At the ML-r2SCAN meta-GGA level, Ir2As (Fm-3m) shows a phonon-limited resistivity at 300 K of 5 μΩ cm.
At the ML-r²SCAN+rVV10 level, Pd₃Sn(100) grown on NaF(100) (remark: this method failed a lab check) shows a work of separation of 0.5 J/m².